Surrogate-model predictions

Q: What does ML-HSE06 give for Ba on Hf's site next to Sr on Hf's site in monoclinic HfO2 (remark: shallow levels aren't counted)?
A: The ε(-2/-4) − E_V is 2.27 eV.

Task: estimate the estimated HSE06 result for a nearest-neighbor pair of a Li atom at an interstitial site and Mn in place of one Al atom in wurtzite AlN.
Answer: binding energy (positive if they attract) (between neutral defects) 4.21 eV